ML-r2SCAN+rVV10 predicts that bilayer TaPdS5 (remark: this method failed a lab check) has a work of separation W_sep of 0.34 J/m2. ML-r2SCAN+rVV10 predicts that bilayer Ta3IrSe8 (remark: this method failed a lab check) has a work of separation W_sep of 0.34 J/m2. ML-r2SCAN+rVV10 gives the Sb3S4 homobilayer (remark: this method failed a lab check) a work of separation W_sep of 0.33 J/m2. ML-r2SCAN+rVV10 predicts that the FeO(OH) homobilayer (remark: this method failed a lab check) has a work of separation W_sep of 0.91 J/m2. ML-r2SCAN+rVV10 predicts that the RhFeCl5 homobilayer (remark: this method failed a lab check) has a work of separation W_sep of 0.22 J/m2. ML-r2SCAN+rVV10 predicts that the V2Se3 homobilayer (remark: this method failed a lab check) has a work of separation W_sep of 0.34 J/m2. ML-r2SCAN+rVV10 predicts that bilayer NbNi2Te3 (remark: this method failed a lab check) has a work of separation W_sep of 0.36 J/m2. ML-r2SCAN+rVV10 gives the Ta2PtSe6 homobilayer (remark: this method failed a lab check) a work of separation W_sep of 0.34 J/m2. ML-r2SCAN+rVV10 predicts that the MnBr2 homobilayer (remark: this method failed a lab check) has a work of separation W_sep of 0.20 J/m2. ML-r2SCAN+rVV10 predicts that the GeSe3 homobilayer (remark: this method failed a lab check) has a work of separation W_sep of 0.27 J/m2. ML-r2SCAN+rVV10 predicts that the PtTe homobilayer (remark: this method failed a lab check) has a work of separation W_sep of 0.71 J/m2. ML-r2SCAN+rVV10 gives the HfTiS6 homobilayer (remark: this method failed a lab check) a work of separation W_sep of 0.33 J/m2. ML-r2SCAN+rVV10 predicts that bilayer InS (space group 194) (remark: this method failed a lab check) has a work of separation W_sep of 0.24 J/m2. ML-r2SCAN+rVV10 predicts that the AgSe2Br homobilayer (remark: this method failed a lab check) has a work of separation W_sep of 0.29 J/m2. ML-r2SCAN+rVV10 gives bilayer TaReTe4 (remark: this method failed a lab check) a work of separation W_sep of 0.35 J/m2. ML-r2SCAN+rVV10 gives bilayer PbLa2Te2S2 (remark: this method failed a lab check) a work of separation W_sep of 0.31 J/m2. ML-r2SCAN+rVV10 predicts that bilayer TlS (remark: this method failed a lab check) has a work of separation W_sep of 0.36 J/m2. ML-r2SCAN+rVV10 gives the CdI homobilayer (remark: this method failed a lab check) a work of separation W_sep of 0.20 J/m2. ML-r2SCAN+rVV10 predicts that the KC2H3O3 homobilayer (remark: this method failed a lab check) has a work of separation W_sep of 0.22 J/m2. ML-r2SCAN+rVV10 predicts that the CrCuP2S6 homobilayer (remark: this method failed a lab check) has a work of separation W_sep of 0.27 J/m2. ML-r2SCAN+rVV10 predicts that the CoI2 homobilayer (remark: this method failed a lab check) has a work of separation W_sep of 0.22 J/m2. ML-r2SCAN+rVV10 predicts that bilayer NbO2 (space group 160) (remark: this method failed a lab check) has a work of separation W_sep of 0.41 J/m2. ML-r2SCAN+rVV10 gives bilayer In2Se5 (remark: this method failed a lab check) a work of separation W_sep of 0.32 J/m2. ML-r2SCAN+rVV10 predicts that the MgSbSe3 homobilayer (remark: this method failed a lab check) has a work of separation W_sep of 0.29 J/m2. ML-r2SCAN+rVV10 predicts that bilayer HfSeS4 (remark: this method failed a lab check) has a work of separation W_sep of 0.26 J/m2. ML-r2SCAN+rVV10 predicts that the FeHBr2 homobilayer (remark: this method failed a lab check) has a work of separation W_sep of 0.20 J/m2. ML-r2SCAN+rVV10 gives bilayer GeI2 (remark: this method failed a lab check) a work of separation W_sep of 0.20 J/m2. ML-r2SCAN+rVV10 predicts that the BiSe3 homobilayer (remark: this method failed a lab check) has a work of separation W_sep of 0.34 J/m2. ML-r2SCAN+rVV10 predicts that the BiNiTe5 homobilayer (remark: this method failed a lab check) has a work of separation W_sep of 0.43 J/m2. ML-r2SCAN+rVV10 gives bilayer HfTiTe4 (remark: this method failed a lab check) a work of separation W_sep of 0.34 J/m2. ML-r2SCAN+rVV10 gives the Na2Pt(OH)6 homobilayer (remark: this method failed a lab check) a work of separation W_sep of 0.62 J/m2. ML-r2SCAN+rVV10 predicts that bilayer TaSe2I2 (remark: this method failed a lab check) has a work of separation W_sep of 0.23 J/m2.